Estimated by a model fitted to DFT

compound, functional, remark, work of separation [J/m²]
B-terminated ScB2(0001)–Pd(001) interface, ML-predicted r2SCAN+rVV10, "this method has passed no lab check, and failed one on pairs that react", 4.9